Estimated by a model fitted to DFT

We ran surrogate r2SCAN+rVV10 on In(101) covered by Ta2Se(001) and found that its interface separation energy is 0.54 J/m2.